These calculated values have been blurred a little, so none is exact

- beta-Ga2O3 [C2/m], Be on Ga's site next to Li on Ga's site: approximate HSE06 (remark: the host may rearrange around Be_Ga–Li_Ga(+2); the host may rearrange around Be_Ga–Li_Ga(+1)) transition level below conduction band (+2/+1) 3.56 eV